Within ML-r2SCAN+rVV10, Si(110) (Fd-3m) grown on Nb4O5(100) (P42/nmc) (remark: this method failed a lab check) is found to have a work of separation of 3.03 J/m².
Within ML-r2SCAN+rVV10, Cr3C(010) (Pnma) grown on W(110) (Im-3m), coincidence cell 2 (remark: this method failed a lab check) is found to have a work of separation of 6.37 J/m².
Fm-3m Li2Te(111) on I4/mmm Ca4As2O(001) was studied in ML-r2SCAN+rVV10 (remark: this method failed a lab check), where its work of separation equals 0.72 J/m².
Within ML-r2SCAN+rVV10, NiB(111) (Cmcm) grown on Sm2O2Te(101) (I4/mmm) (remark: this method failed a lab check) is found to have a work of separation of 1.12 J/m².
Within ML-r2SCAN+rVV10, KI(110) (Fm-3m) grown on SiTe2(10-10) (P-3m1) (remark: this method failed a lab check) is found to have a work of separation of 0.22 J/m².
Within ML-r2SCAN+rVV10, Rb2O(111) (Fm-3m) grown on TaN(100) (Fm-3m) (remark: this method failed a lab check) is found to have a work of separation of 0.33 J/m².
Within ML-r2SCAN+rVV10, Pd(100) (Fm-3m) grown on BaTe2(100) (I4/mcm) (remark: this method failed a lab check) is found to have a work of separation of 2.17 J/m².
Ag(100) (Fm-3m) grown on AlTaO4(010) (Pbcn), coincidence cell 4 was studied in ML-r2SCAN+rVV10 (remark: this method failed a lab check), where its work of separation equals 0.82 J/m².
P4/nmm SmSF(001) on Fm-3m SrS(100) was studied in ML-r2SCAN+rVV10 (remark: this method failed a lab check), where its work of separation equals 0.63 J/m².
HgF2(110) (Fm-3m) grown on Mg2NF(001) (I41/amd) was studied in ML-r2SCAN+rVV10 (remark: this method failed a lab check), where its work of separation equals 1.96 J/m².
TaAs(103) (I41md) grown on Y3TaO7(010) (C2221) was studied in ML-r2SCAN+rVV10 (remark: this method failed a lab check), where its work of separation equals 1.01 J/m².
Within ML-r2SCAN+rVV10, Fm-3m HfN(100) on P63/mmc BaAgSb(10-10) (remark: this method failed a lab check) is found to have a work of separation of 0.93 J/m².
Within ML-r2SCAN+rVV10, TaVO5(100) (Pnma) grown on CoPt(101) (P4/mmm) (remark: this method failed a lab check) is found to have a work of separation of 1.03 J/m².
R-3m TlSbTe2(11-20) on P63mc GaN(11-20) was studied in ML-r2SCAN+rVV10 (remark: this method failed a lab check), where its work of separation equals 0.77 J/m².
IrO2(100) (P42/mnm) grown on Ba3Nb2O8(0001) (R-3m) was studied in ML-r2SCAN+rVV10 (remark: this method failed a lab check), where its work of separation equals 0.56 J/m².
Within ML-r2SCAN+rVV10, Cu(100) (Fm-3m) grown on BaTiO3(010) (Amm2) (remark: this method failed a lab check) is found to have a work of separation of 1.02 J/m².